triclinic La3InCrSe7 [P1, no. 1], temperature: 300 K / ML-r²SCAN / phonon thermal diffusivity: 0.381 mm²/s
VOF3 [Cmcm], at 300 K / ML-r²SCAN+rVV10 / phonon thermal diffusivity: 1.11 mm²/s
monoclinic antimony trisulfide [P21/c, no. 14], temperature: 300 K / ML-r²SCAN+rVV10 / phonon thermal diffusivity: 1.26 mm²/s
rhombohedral BaSrNi2O5 [R-3, no. 148], temperature: 300 K / ML-r²SCAN+U / phonon thermal diffusivity: 1.32 mm²/s
La2TeO6 [P321], at 300 K / ML-r²SCAN / phonon thermal diffusivity: 1.39 mm²/s
RaCaO2 [Pnma], at 300 K / ML-r²SCAN / phonon thermal diffusivity: 1.55 mm²/s
monoclinic dibarium trisilicate [P21/c, no. 14], temperature: 300 K / ML-r²SCAN / phonon thermal diffusivity: 0.83 mm²/s
Na2BSO4F3 [P-1], at 300 K / ML-r²SCAN / phonon thermal diffusivity: 0.45 mm²/s
rhombohedral SnSe(CO3)2 [R-3, no. 148], temperature: 300 K / ML-r²SCAN / phonon thermal diffusivity: 1.19 mm²/s
monoclinic AcAgTeS [C2, no. 5], temperature: 300 K / ML-r²SCAN / phonon thermal diffusivity: 0.58 mm²/s
triclinic NiIn2O4 [P-1, no. 2], temperature: 300 K / ML-r²SCAN / phonon thermal diffusivity: 4.6 mm²/s
tetragonal RaCrO4 [I41/a, no. 88], temperature: 300 K / ML-r²SCAN / phonon thermal diffusivity: 0.59 mm²/s
orthorhombic zinc diphosphide [Pna21, no. 33], temperature: 300 K / ML-r²SCAN+rVV10 / phonon thermal diffusivity: 11.9 mm²/s
Ag6MnO4(SO4) [Amm2], at 300 K / ML-r²SCAN / phonon thermal diffusivity: 0.47 mm²/s
monoclinic AgPo7Cl7F8 [C2/c, no. 15], temperature: 300 K / ML-r²SCAN+rVV10 / phonon thermal diffusivity: 0.359 mm²/s
Be5SrN4 [Pmmn], at 300 K / ML-r²SCAN / phonon thermal diffusivity: 5.1 mm²/s
RbLiF2 [C2/c], at 300 K / ML-r²SCAN+rVV10 / phonon thermal diffusivity: 0.55 mm²/s
orthorhombic lanthanum oxyhydroxide [Pmn21, no. 31], temperature: 300 K / ML-r²SCAN / phonon thermal diffusivity: 1.74 mm²/s
rhombohedral Pb4PdO6 [R-3c, no. 167], temperature: 300 K / ML-r²SCAN / phonon thermal diffusivity: 0.77 mm²/s
Mg2HgGeTeSe3 [Cm], at 300 K / ML-r²SCAN+rVV10 / phonon thermal diffusivity: 0.88 mm²/s
BaSr2MgSe4 [P2/m], at 300 K / ML-r²SCAN+rVV10 / phonon thermal diffusivity: 1.05 mm²/s
KLiSe [P4/nmm], at 300 K / ML-r²SCAN / phonon thermal diffusivity: 2.12 mm²/s
La3Cu3Sb4 [Cmce], at 300 K / ML-r²SCAN / phonon thermal diffusivity: 1.31 mm²/s
SrZnV2O7 [P21/c], at 300 K / ML-r²SCAN / phonon thermal diffusivity: 0.85 mm²/s
NaLuSe2 [R-3m], at 300 K / ML-r²SCAN+rVV10 / phonon thermal diffusivity: 2.51 mm²/s
trigonal Mg2Ga2Te5 [P-3m1, no. 164], temperature: 300 K / ML-r²SCAN+rVV10 / phonon thermal diffusivity: 2.09 mm²/s
tetragonal RbMnAs [P4/nmm, no. 129], temperature: 300 K / ML-r²SCAN+rVV10 / phonon thermal diffusivity: 2.84 mm²/s
trigonal La3SiCrS7 [P-3m1, no. 164], temperature: 300 K / ML-r²SCAN / phonon thermal diffusivity: 1.51 mm²/s
orthorhombic K2CdCu4S4 [Ibam, no. 72], temperature: 300 K / ML-r²SCAN / phonon thermal diffusivity: 0.390 mm²/s
Ti2InCo2Si2SnO13 [P-1], at 300 K / ML-r²SCAN+U / phonon thermal diffusivity: 1.57 mm²/s
orthorhombic NaTi4Cr3Ni3Ag3S16 [Pna21, no. 33], temperature: 300 K / ML-r²SCAN / phonon thermal diffusivity: 0.54 mm²/s
orthorhombic KLiThS3 [Cmcm, no. 63], temperature: 300 K / ML-r²SCAN+rVV10 / phonon thermal diffusivity: 1.26 mm²/s